Predictions of a model fitted to DFT for real and hypothetical materials (not first-principles results)

Ca3MgAu2 (space group Immm) was studied in ML-r²SCAN, where its volume-normalised absorption cross-section of a small spherical particle in water over 700–1350 nm equals 5.34 μm²/μm³.
AlTaZr (space group Imma) was studied in ML-r²SCAN, where its volume-normalised absorption cross-section of a small spherical particle in water over 700–1350 nm equals 4.90 μm²/μm³.
GaPd4Co3 (space group I4/mmm) was studied in ML-r²SCAN, where its volume-normalised absorption cross-section of a small spherical particle in water over 700–1350 nm equals 4.15 μm²/μm³.
Ta2CuS4 (space group Pmn21) was studied in ML-r²SCAN, where its volume-normalised absorption cross-section of a small spherical particle in water over 700–1350 nm equals 3.16 μm²/μm³.
La2NiAuTc (space group P4/mmm) was studied in ML-r²SCAN, where its volume-normalised absorption cross-section of a small spherical particle in water over 700–1350 nm equals 4.68 μm²/μm³.
Cu3BiY8Te4 (space group R-3m) was studied in ML-r²SCAN+rVV10, where its volume-normalised absorption cross-section of a small spherical particle in water over 700–1350 nm equals 12.5 μm²/μm³.
Within ML-r²SCAN, Co3Mg2Ge2 (space group R3m) is found to have a volume-normalised absorption cross-section of a small spherical particle in water over 700–1350 nm of 5.57 μm²/μm³.
Within ML-r²SCAN, AuRhBa2 (space group Fm-3m) is found to have a volume-normalised absorption cross-section of a small spherical particle in water over 700–1350 nm of 4.94 μm²/μm³.
Au2In3Al9 (space group Immm) was studied in ML-r²SCAN, where its volume-normalised absorption cross-section of a small spherical particle in water over 700–1350 nm equals 1.75 μm²/μm³.
ZrOs5 (space group Cmmm) was studied in ML-r²SCAN, where its volume-normalised absorption cross-section of a small spherical particle in water over 700–1350 nm equals 3.51 μm²/μm³.
Within ML-r²SCAN, Ga6Mn2Ta4Y3 (space group P2/m) is found to have a volume-normalised absorption cross-section of a small spherical particle in water over 700–1350 nm of 4.83 μm²/μm³.
Al9ScY2 (space group P4/mmm) was studied in ML-r²SCAN, where its volume-normalised absorption cross-section of a small spherical particle in water over 700–1350 nm equals 5.20 μm²/μm³.